Predictions of a model fitted to DFT (not simulated directly):

We ran ML-r2SCAN with HSE06 band edges on the silicon self-interstitial (Si<sub>i</sub>) in MgSiCO<sub>5</sub> in #59 (remark: further charges may be stable) and found that its (1+/0) CTL above the VBM is 4.06 eV.

We ran ML-r2SCAN with HSE06 band edges on substitutional sulfur on the nitrogen site (S<sub>N</sub>) in Ba(N<sub>3</sub>)<sub>2</sub> in #11 (remark: further charges may be stable) and found that its (1+/0) CTL above the VBM is 2.09 eV.

When substitutional chlorine on the fluorine site (Cl<sub>F</sub>) in C<sub>32</sub>H<sub>28</sub>F<sub>6</sub>N<sub>8</sub>O<sub>4</sub>Zn in #2 is calculated with ML-r2SCAN+rVV10 with HSE06 band edges (remark: further charges may be stable), the (1+/0) CTL above the VBM is 0.81 eV.

We ran ML-HSE06 hybrid DFT on substitutional copper on the silver site (Cu<sub>Ag</sub>) in AgGa<sub>3</sub>As<sub>2</sub>Se<sub>2</sub> in #115 (remark: further charges may be stable) and found that its (1+/0) CTL above the VBM is 0.18 eV.